Learned estimates of DFT results for known or invented materials (not calculations).

Calculations on glassy Se-S-Ge (37 at.% S and 23 at.% Ge, balance Se) with ML-r2SCAN meta-GGA (remark: a learned potential made the glass) yield a static dielectric constant of 6.4. Calculations on amorphous Ta83Ba13Y4 oxynitride with 50% N with ML-r2SCAN meta-GGA (remark: a learned potential made the glass) yield a static dielectric constant of 23. With ML-r2SCAN meta-GGA, we obtain for amorphous Sn63Te22Ti15 oxide (remark: a learned potential made the glass) a static dielectric constant of 16. Calculations on glassy W-B-O (cation ratio W:B = 80:20) with ML-r2SCAN meta-GGA (remark: a learned potential made the glass) yield a static dielectric constant of 10. Calculations on glassy Al₁₆.₆B₁₅.₄Zr₇.₅O₅₅N₅.₄ with ML-r2SCAN meta-GGA (remark: a learned potential made the glass) yield a static dielectric constant of 9. With ML-r2SCAN meta-GGA, we obtain for glassy La₄₇O₁₈N₃₅ (remark: a learned potential made the glass) a static dielectric constant of 28. Calculations on glassy silicon zinc boron oxide (Si₀.₅₈Zn₀.₂₆B₀.₁₆O₁.₆₆) with ML-r2SCAN meta-GGA (remark: a learned potential made the glass) yield a static dielectric constant of 5.3. With ML-r2SCAN meta-GGA, we obtain for glassy Zr₂N₅H₃ (mass density 2.112 g cm⁻³) (remark: a learned potential made the glass) a static dielectric constant of 15.